Surrogate-model predictions for real and hypothetical materials (not calculations):

Compound  Space group  System  Theory  Remark  Result
PtSrO3  Cmcm  -  ML-r²SCAN  -  hole effective mass 2.39 m_e
C6H5ClN2O2  P-1  O vacancy migration, ion charge: -2, path: the easiest  ML-HSE06 on a learned potential's paths  -  Em 0.94 eV
RuZnTeO6  P42nm  -  ML-r²SCAN  -  high-frequency dielectric constant 6.63
Ga0.75Al0.25As/Al0.25Ga0.75As0.4375P0.5625 grown on InP(001)  -  -  ML-HSE06+SOC  this method failed a lab check  CBO (second layer relative to the first layer) 0.10 eV
Nb2CS2 contact to SnO monolayer  -  -  ML-r2SCAN+rVV10  -  work of separation without relaxation 0.27 J/m^2
Rb6H4S  Cmcm  -  ML-r2SCAN+rVV10  -  predicted band-gap energy 2.83 eV
SnIrTa  P42/mmc  Ir-site vanadium  ML-HSE  further charges may be stable  (0/+1) CTL above the VBM 0.22 eV
InAgI2  P-421m  at T = 300 K  ML-r²SCAN  -  lattice contribution to thermal conductivity in the isotopically pure limit 0.290 W/(m K)
B13H8F2Nb4S  C2/c  -  ML-r2SCAN+rVV10  -  heat of formation -0.60 eV/atom
HoSr2Te  P4/mmm  -  ML-r2SCAN+rVV10  -  bulk elastic modulus 30.0 GPa
SrF2(111) on an InS(010) substrate  -  -  ML-r2SCAN+rVV10 with HSE06 band edges  -  VBO (film relative to the substrate) -4.42 eV
Au9Ag3Cu2La9  P4/mbm  -  ML-r²SCAN  -  predicted band-gap energy 0.00 eV